Estimates for ideal, clean interfaces

Crystal	Functional	Remark	Interfacial work of separation [J/m²]
monoclinic HfS₃ (001) on top of orthorhombic Ba₂ZnBi₂ (010)	ML-r2SCAN+rVV10	-	0.73
cubic VN (100) on top of tetragonal Co₂B (110)	ML-r2SCAN+rVV10	-	3.49
P63/mmc Ti2GaN(0001) on P63/mcm Mn5Ge3(10-10)	ML-r2SCAN+rVV10	-	4
orthorhombic FeAl₃Si₂ (001) on top of cubic TiPtGe (100)	ML-r2SCAN+rVV10	this method failed a lab check: work of separation	3.37
trigonal SrMg₂Sb₂ (101̄1) on top of orthorhombic GaO₂H (100)	ML-r2SCAN+rVV10	-	0.61
orthorhombic Nb₂B₃ (010) on top of cubic VRh₃ (100)	ML-r2SCAN+rVV10	-	4.71
P42/mnm IrO2(100) on P63/mmc Hf(0001)	ML-r2SCAN+rVV10	-	6.53
hexagonal Ti₃Al (101̄0) on top of tetragonal Ta₂Ni (110)	ML-r2SCAN+rVV10	-	4.86
orthorhombic ZrPtGe (001) on top of tetragonal TbPO₄ (100)	ML-r2SCAN+rVV10	this method failed a lab check: work of separation	0.93
cubic CsPbCl₃ (100) on top of cubic RbF (100)	ML-r2SCAN+rVV10	-	0.4
trigonal BaMg₂As₂ (0001) on top of cubic AlP (100)	ML-r2SCAN+rVV10	-	1.36
Fdd2 Au2O3(110) on Cmc21 BaZnF4(010)	ML-r2SCAN+rVV10	-	1.1
cubic Fe₄N (111) on top of cubic ZrIr₃ (100)	ML-r2SCAN+rVV10	-	5.74
P-62m Pt2Ge(10-10) on P2/c GdTaO4(001)	ML-r2SCAN+rVV10	this method failed a lab check: work of separation	0.92
Pm-3m LaPd3(100) on R-3m LiPb(11-20)	ML-r2SCAN+rVV10	-	2.32
hexagonal TaSi₂ (101̄1) on top of cubic Li (100)	ML-r2SCAN+rVV10	-	2.1
hexagonal Pd₂Si (101̄0) on top of hexagonal CrSb (101̄0)	ML-r2SCAN+rVV10	-	2.11
cubic YPt₂ (110) on top of monoclinic Cu₂GeSe₃ (010)	ML-r2SCAN+rVV10	this method failed a lab check: work of separation	1.78
cubic Co₂FeAl (100) on top of monoclinic PaOBr₃ (101̄)	ML-r2SCAN+rVV10	this method failed a lab check: work of separation	0.9
cubic PdAs₂ (110) on top of orthorhombic CuTe (001)	ML-r2SCAN+rVV10	-	0.41
P63/mmc Zr(0001) on R-3m AgScO2(0001)	ML-r2SCAN+rVV10	this method failed a lab check: work of separation	3.34
cubic DyH₂ (110) on top of tetragonal GeO₂ (110)	ML-r2SCAN+rVV10	this method failed a lab check: work of separation	2
orthorhombic InBr (010) on top of orthorhombic GeAsSe (001)	ML-r2SCAN+rVV10	-	0.28
monoclinic SrGa₄O₇ (001) on top of cubic Na₂S (110)	ML-r2SCAN+rVV10	-	1.5
Fd-3m ZnGa2O4(111) on Pbam Ca2SnO4(010)	ML-r2SCAN+rVV10	-	2.68
Pnma PtSi(011) on P63/mmc Dy(10-10)	ML-r2SCAN+rVV10	-	3.72
Pnma ZrPtGe(100) on P-3m1 Sc2C(0001)	ML-r2SCAN+rVV10	-	3.38
cubic ScAl₃ (111) on top of hexagonal BaAgSb (0001)	ML-r2SCAN+rVV10	this method failed a lab check: work of separation	0.63
cubic HfN (100) on top of cubic Bi₂Ir₂O₇ (110)	ML-r2SCAN+rVV10	-	4.13
I4/mcm Cr5B3(112) on Pm-3m AuZn(100)	ML-r2SCAN+rVV10	-	3.66
R-3c InF3(10-14) on C2/m Zn2V2O7(110)	ML-r2SCAN+rVV10	-	1.25
cubic NiMnSb (100) on top of orthorhombic Nd₂S₃ (101)	ML-r2SCAN+rVV10	this method failed a lab check: work of separation	1.5